Estimated by a model fitted to DFT

Calculations on the LiTl(110) [Pm-3m]/MoN(10-10) [P63mc] interface with estimated r2SCAN+rVV10 yield a work per unit area to separate the interface into two free surfaces of 1.65 J/m2.
Calculations on the ZrMo2(111) [Fd-3m]/Pt5Se4(001) [P21/c] interface with estimated r2SCAN+rVV10 yield a work per unit area to separate the interface into two free surfaces of 3.31 J/m2.